Ta2Sr2O7 [Fd-3m, cubic] by ML-PBE0 (remark: without LO-TO splitting) => highest optical phonon frequency at Γ 906 1/cm
Cs6Mg9Si3As12P2 [P-1] by ML-r2SCAN+rVV10 => predicted VBM–CBM gap 1.27 eV
VRbCs2O4 [P21/m, monoclinic] by ML-PBE0 (remark: without LO-TO splitting) => highest optical phonon frequency at Γ 874 1/cm
GeTe [Pnma, orthorhombic], point defect Fe_Te by ML-DD-RSH-CAM (remark: further charges may be stable) => (1+/0) CTL above the VBM 0.01 eV
amorphous Ta41S35Mg24 oxide by an ML model of a learned potential => density (d) 4.84 g/cc
Si0.58La0.42O1.79 glass by ML-r2SCAN (remark: a learned potential made the glass) => predicted band gap including tail states 4.57 eV
BaBi2Al2O7 [P21] by ML-r2SCAN => high-frequency dielectric constant ε∞ (r2SCAN) 3.61
amorphous SiO2/HfO2 with an oxide layer of 75% Li and 25% Tm by ML-r2SCAN (remark: a learned potential made the glass; this method failed a lab check; the HfO2 is largely crystalline) => threshold voltage shift -0.751 V
Rb2HfAs2O8 [P21/c, monoclinic] by ML-r2SCAN => ΔEf -2.21 eV per atom
Bi2SrO4 [C2/c, monoclinic], point defect V_O by ML-DD-RSH-CAM (remark: further charges may be stable) => (1+/0) CTL above the VBM 3.13 eV
Sn3Y3Sr6H10Br17 [P-1, triclinic] by ML-r2SCAN => ΔEf -1.52 eV per atom
SiBAlOxNy glass (Si:B:Al = 78:13:9, O:N = 24:76) by ML-r2SCAN+rVV10 (remark: a learned potential made the glass) => mass per unit volume 2.86 g/cc